Estimates, from a fitted model

compound | ML-estimated bulk modulus [gigapascals]
NaSi11H12C: 25
K3Mn8O10: 90
Mn4Sb2O9: 150
MgGePbS4: 40
TbCrSb3 (Pbcm): 80
YbMnTe3: 40
S0.29Pd0.71Ta2: 220
Co0.95Fe0.05Pt: 230
Ti0.8V0.2: 110
SbTeBr: 23
Rh0.5Sr0.5Ni3B0.48: 150
tin(IV) sulfate (C2/m): 33
Ba0.98Sr0.02S1.968: 41
Mn2VO3(AsO4): 90
YPPt: 130
Mg2N: 80
Co(ClO3)3: 22
GeBSi: 110
cobalt indate: 180
Co3O7: 60
Ba2V6P9O33: 64
ScIrAl: 150
Ni0.82Au0.18: 180
Bi(TlO2)3: 110